These calculated values have been blurred a little, so none is exact.

The approximate HSE06 result for the metastable transition level ε(2-/1-) measured from the VBM of H at an interstitial site neighboring a P dopant on a Te site in ZnTe is 1.24 eV.
Next is substitutional Si on the Ga or In site at the In₀.₂₅Ga₀.₇₅As/GaAs(001) heterointerface (impurity sheet density 1.56×10¹⁴ cm⁻²), where approximate HSE06 puts the energy of segregation to the interface from within GaAs at -0.1 eV.
For reference, the approximate r2SCAN+rVV10 work of separation (WoS) for K₃AuO(100) on Cu₂ZnGeS₄(001) is 0.89 J/m².
With approximate r2SCAN, the E_m (3D, upper bound) for Ru migration by the interstitial mechanism in La2O3 (P-3m1, hexagonal, charge +1, unpaired electrons: 1) is about 2.05 eV.
If approximate r2SCAN is used for Be hopping between interstitial positions in CdTe (doubly positive), the resulting migration energy (E_m) for three-dimensional transport is 0.8 eV.
Method: approximate r2SCAN; property: E_b (> 0 is attractive) for Hᵢ′ + Hᵢ′ ⇌ (Hᵢ–Hᵢ)′′; structure: H at an interstitial site neighboring H at an interstitial site in alpha-Al₂O₃; value: about -0.1 eV.
The approximate r2SCAN value of the GB segregation free energy for the Tc impurity in Mo at T = 400 K is about -0.66 eV.
Evaluating the bulk-to-site segregation energy for Se for Si in the film (site 20, with 6 Ti and 1 Si as neighbours) at a contact of amorphous Ti0.50(Si,Ge)0.50 on Si0.5Ge0.5, wide sample 9 with approximate r2SCAN (VASP, relaxed) gives -2.43 eV.
Method: approximate HSE06; property: dopant energy in bulk In₀.₅Al₀.₅As relative to bulk InP; structure: substitutional Si on the Al or In site at the In₀.₅Al₀.₅As/InP(001) heterointerface (impurity sheet density 1.43×10¹⁴ cm⁻²); value: 0.22 eV.
